Estimates for ideal, clean interfaces

Cu2GeTe3(101)/SrAgP(0001) was studied in surrogate r²SCAN+rVV10 (remark: this method failed a lab check: work of separation), where its work of separation per unit area equals 1.03 J/m^2. CuInSe2(101)/TiO2(101) (P4_2/mnm) was studied in surrogate r²SCAN+rVV10, where its work of separation per unit area equals 0.42 J/m^2. FePt(101)/monoclinic MoTe2(001) was studied in surrogate r²SCAN+rVV10, where its work of separation per unit area equals 1.21 J/m^2. InTe(111)/Nb3B2(100) was studied in surrogate r²SCAN+rVV10, where its work of separation per unit area equals 2.25 J/m^2.